Ba4Sc3TiZn4Ga4 (space group R-3m) by ML-r²SCAN → predicted energy gap 0.0 eV
Mg$_{12}$CeB$_6$ (space group #166) by ML-r²SCAN → predicted energy gap 0.0 eV
Na$_{12}$Rb$_3$CsSb$_9$P$_3$O$_{11}$ (space group #8) by ML-r²SCAN → predicted energy gap 0.6 eV
W$_2$Pd$_6$Mn$_4$C$_3$ (space group #47) by ML-r²SCAN → predicted energy gap 0.0 eV
Pb$_{13}$O$_{10}$Br$_6$ (space group #15) by ML-r²SCAN → predicted energy gap 2.5 eV
GaBi$_2$Sc$_5$ (space group #140) by ML-r²SCAN → predicted energy gap 0.0 eV
TlGeCl$_3$ (space group #19) by ML-r2SCAN+rVV10 → predicted energy gap 3.4 eV
Li3Sr2CaBi3 (space group P63/mcm) by ML-r²SCAN → predicted energy gap 0.9 eV